Surrogate-model predictions for materials that may not exist.

ML-r2SCAN+rVV10 gives Dy2InSe [#194] an atomisation energy per atom of 4.87 eV atom⁻¹.